Predictions of a model fitted to DFT for real and hypothetical materials (not simulated directly):

formula	symmetry	functional	minimum unscreened plasma energy over polarizations [eV]
CaTaAuIn	P4mm	ML-r2SCAN	2.56